Output of a DFT surrogate for materials that may not exist (not first-principles results):

According to ML-r2SCAN+U, LiMnPO4 [Cc] has an electron band mass of 0.56 m_e. At the ML-r2SCAN+rVV10 level, Rb₃AcTiPd₃Se₈ [C2, #5] shows an electron band mass of 1.32 m_e. At the ML-r2SCAN+rVV10 level, FrCeCuTe₃ [Cmcm, #63] shows an electron band mass of 30 m_e. According to ML-r2SCAN, Cs₃TbF₆ [Fm3̄m, #225] has an electron band mass of 0.49 m_e.